Output of a DFT surrogate for real and hypothetical materials (not simulated directly).

With ML-HSE06 + spin-orbit coupling, we obtain for the In0.1875Al0.6875Ga0.125P/InAlP (18.75% In) interface on In0.125Ga0.875As(001) (remark: this method failed a lab check) a VBO (first layer relative to the second layer) of 0.06 eV.
With ML-r2SCAN+rVV10, we obtain for a-Si0.55La0.22Zr0.16B0.07O1.855 (remark: a learned potential made the glass) a density of 3.82 g/cm^3.